Estimated by a model fitted to DFT

According to ML-estimated hybrid DFT (HSE06), a Ga–In defect pair (Ga_Sb–In_Ga) in GaSb has a binding energy of the complex (Ga_Sb^{-2} + In_Ga^{0} -> (Ga_Sb–In_Ga)^{-2}, energy cost of separating the pair) of 0.13 eV.
According to ML-hybrid DFT (HSE06), a Cl–vacancy defect pair (Cl_F–V_Ca) in CaF2 (space group Fm-3m, No. 225) has a binding energy of the complex (Cl_F^{+1} + V_Ca^{0} -> (Cl_F–V_Ca)^{+1}, energy cost of separating the pair) of 3.69 eV.
At the ML-hybrid DFT (HSE06) level, a F–Mg defect pair (F_O–Mg_La) in hexagonal La2O3 (space group P-3m1, No. 164) shows a binding energy of the complex (F_O^{+1} + Mg_La^{-1} -> (F_O–Mg_La)^{0}, energy cost of separating the pair) of 0.42 eV.
At the ML-hybrid DFT (HSE06) level, a Cd–Te defect pair (Cd_Ga–Te_N) in GaN shows a binding energy of the complex (Cd_Ga^{0} + Te_N^{+1} -> (Cd_Ga–Te_N)^{+1}, energy cost of separating the pair) of 1.13 eV.